Surrogate-model predictions

formula & method & remark & work of separation [J/m²] \\
\hline
Pm3̄m VIr₃(110) with a Cmcm FeAl₆(001) overlayer & ML-predicted r²SCAN+rVV10 & - & 5.57 \\
Fm3̄m TaC(100) with a Pmmn Ag₃Sn(001) overlayer & ML-predicted r²SCAN+rVV10 & - & 1.44 \\
Pm-3m BaMoO3(100) on Pm-3m HoHg(110) & ML-predicted r²SCAN+rVV10 & - & 2.53 \\
C2/c Ta₆S(001) with a R3̄m Y₂C(101̄4) overlayer & ML-predicted r²SCAN+rVV10 & - & 2.93 \\
Pm-3m VTc(111) on P63/mmc Ho(10-10) & ML-predicted r²SCAN+rVV10 & - & 3.87 \\
P6₃/mmc WS₂(0001) with an I4/mcm W₂B(101) overlayer & ML-predicted r²SCAN+rVV10 & this method failed a lab check: work of separation & 1.32 \\
I4/m Nb₅Se₄(110) with a P6₃/mmc Sr(101̄0) overlayer & ML-predicted r²SCAN+rVV10 & - & 1.48 \\
Cmcm NaAlF₄(010) with a Fm3̄m K₂S(110) overlayer & ML-predicted r²SCAN+rVV10 & - & 0.52 \\
Tl(0001)/Sn-terminated Zr₂SnC(0001) interface & ML-predicted r²SCAN+rVV10 & this method has passed no lab check, and failed one on pairs that react & 1.37 \\
P3̄m1 La₂O₃(011̄1) with a R3̄m SnSb₂Te₄(0001) overlayer & ML-predicted r²SCAN+rVV10 & - & 0.42 \\
Pbcn Rh₂S₃(010) with a P2₁/m TaSe₃(001) overlayer & ML-predicted r²SCAN+rVV10 & this method failed a lab check: work of separation & 0.56 \\
C2/c LuNbO₄(110) with an Im3̄m Nb(100) overlayer & ML-predicted r²SCAN+rVV10 & this method failed a lab check: work of separation & 1.7 \\